formula & theory & remark & electron barrier from the first layer into the second [eV] \\
\hline
In$_{0.5625}$Al$_{0.0625}$Ga$_{0.375}$As/InSb heterostructure on GaSb(001) & ML-HSE06 with spin–orbit coupling & this method failed a lab check & 0.65 \\
InAs/In$_{0.875}$Al$_{0.125}$As$_{0.75}$Sb$_{0.25}$ heterostructure on Zn$_{0.125}$Cd$_{0.875}$Se(001) & ML-HSE06 with spin–orbit coupling & this method failed a lab check & 0.23 \\
AlAs0.875P0.125/Al0.3125Ga0.6875P on GaAs(001) & ML-HSE06 with spin–orbit coupling & this method failed a lab check & -0.09 \\
Ge/Hg0.5Mg0.5S0.875Te0.125 on GaAs(001) & ML-HSE06 with spin–orbit coupling & this method failed a lab check & -0.51 \\
In0.5Al0.5As0.5Sb0.5/In0.25Al0.75As on GaSb(001) & ML-HSE06 with spin–orbit coupling & this method failed a lab check & 0.00 \\
MgS0.9375Te0.0625/Hg0.6875Mg0.3125S0.375Se0.625 on InAs(110) & ML-HSE06 with spin–orbit coupling & this method failed a lab check & -1.48 \\
In$_{0.4375}$Ga$_{0.5625}$As/In$_{0.6875}$Ga$_{0.3125}$As$_{0.5}$P$_{0.5}$ heterostructure on In$_{0.25}$Ga$_{0.75}$As(110) & ML-HSE06 with spin–orbit coupling & this method failed a lab check & 0.10 \\
InP$_{0.875}$Sb$_{0.125}$/In$_{0.9375}$Al$_{0.0625}$As$_{0.25}$P$_{0.75}$ heterostructure on GaSb(001) & ML-HSE06 with spin–orbit coupling & this method failed a lab check & 0.04 \\